Approximate values from a learned model for known or invented materials:

| Crystal | Space group | Case | Theory | Remark | Result |
|---|---|---|---|---|---|
| monoclinic Mg1 Pd7 | C2 | - | ML-r2SCAN | - | predicted E_g 0.00 eV |
| monoclinic Ag1 Ba1 La1 Se3(101̄) surface | P2₁/m | from the bulk band edges | ML-HSE06 | - | ionization energy 4.07 eV |
| cubic Os4 Zr11 | Fm3̄m | diffusion of interstitial Zr, path: the easiest | ML-r2SCAN on a learned potential's paths | - | barrier height for migration 0.98 eV |
| orthorhombic As1 Pd4 Si1(210) surface | Pnma | - | ML-r2SCAN | - | surface energy σ 1.06 J m⁻² |
| CaThV4B2O16 | R-3 | (01-12) surface | ML-r2SCAN | - | surface energy σ 0.51 J m⁻² |
| bismuth gallium silicon oxide glass (Ga/(Bi+Ga+Si) = 0.23, Si/(Bi+Ga+Si) = 0.16) | - | - | ML-r2SCAN | a learned potential made the glass | ε(0) 19.3 |
| Mn2S3O8 | C2/c | - | ML-r2SCAN+U | - | hole effective mass 10.1 m₀ |
| cubic RbF(100)/orthorhombic GeS(100) junction | - | - | ML-r2SCAN+rVV10 with HSE06 band edges | - | valence band offset ΔE_v (positive if lower in GeS) -2.90 eV |
| tetragonal Au2 Cu1 Li1 Se2 | I4̄2m | - | ML-r2SCAN | - | hole effective mass 0.70 m₀ |
| silicon yttrium strontium oxide glass (Y/(Si+Y+Sr) = 0.18, Sr/(Si+Y+Sr) = 0.15) | - | - | ML-r2SCAN | a learned potential made the glass | ε(0) 7.6 |
| rhombohedral Cd3 Hf4 O12 Sr1(0001) surface | R3̄ | - | ML-r2SCAN | - | surface energy σ 0.86 J m⁻² |
| MoSi₂(110)/1L GaS | - | - | ML-r2SCAN+rVV10 with HSE06 band edges | this method failed a lab check | E_c − E_F at the interface 0.54 eV |
| hexagonal titanium | P6₃/mmc | dilute Sn impurity | ML-r2SCAN | - | heat of solution with respect to the pure elemental solute -1.10 eV |
| germanium silicon aluminum boron oxide glass (Si/(Ge+Si+Al+B) = 0.33, Al/(Ge+Si+Al+B) = 0.15, B/(Ge+Si+Al+B) = 0.08) | - | - | ML-r2SCAN+rVV10 | a learned potential made the glass | formation energy per atom -2.37 eV atom⁻¹ |
| tetragonal Ba1 Be1 Ge1 Zn2 | I4mm | - | ML-r2SCAN | - | rigidity modulus 38.6 GPa |
| t-platinum dibismuthide | - | - | ML-r2SCAN | - | K_0 46.1 GPa |